Q: What does ML-r2SCAN give for AgCaSb₂ (P4/nmm, no. 129)?
A: The elastic constant C11 is 86 GPa.

Q: What does ML-r2SCAN give for InZn₂Ba₂ (C2/c, no. 15)?
A: The elastic constant C11 is 49 GPa.

Task: estimate the ML-r2SCAN result for Sr₂LiSiB₃O₉ (P6₃/m, no. 176).
Answer: elastic constant C11 181 GPa

Q: What does ML-r2SCAN+rVV10 give for Al₆Zr₁₁C₁₀ (P-6m2, no. 187)?
A: The elastic constant C11 is 341 GPa.

Q: What does ML-r2SCAN give for Sr₃NiGe₅IrAu₄O (Amm2, no. 38)?
A: The elastic constant C11 is 132 GPa.

Task: estimate the ML-r2SCAN result for PdPt₂Ge (C2/m, no. 12).
Answer: elastic constant C11 267 GPa

Q: What does ML-r2SCAN+rVV10 give for C₂₀H₂₀N₂O₈Zr (P-1, no. 2)?
A: The elastic constant C11 is 30 GPa.

Task: estimate the ML-r2SCAN+U result for Sr2VWO6 (C2/m).
Answer: elastic constant C11 290 GPa

Q: What does ML-r2SCAN give for InTi₄SbN₂ (P-6m2, no. 187)?
A: The elastic constant C11 is 228 GPa.

Task: estimate the ML-r2SCAN result for CaMgCu3Si3Rh3 (F-43m).
Answer: elastic constant C11 201 GPa

Q: What does ML-r2SCAN give for Ti₅Ge₃As (P6₃/mcm, no. 193)?
A: The elastic constant C11 is 284 GPa.

Task: estimate the ML-r2SCAN result for NaLa₄O₇ (C2/m, no. 12).
Answer: elastic constant C11 160 GPa